Estimates, from a fitted model

Table. ML-estimated lattice constant c [Å].
HoAgGa0.2Sn0.8 (P6_3mc, No. 186) is 7.34
Li2.89Fe0.11N (P6/mmm) is 5.45
TaSe0.73Te1.27 (P-3m1) is 11.56
Al6Y (P4/nbm, No. 125) is 6.51
AsAu5Cd (P4/mmm, No. 123) is 8.11
Br3Ce3O6P (P6_3/m, No. 176) is 6.41
BaGaLa3S7 (P6_3, No. 173) is 8.37
P2YZr2 (I4/mmm, No. 139) is 13.43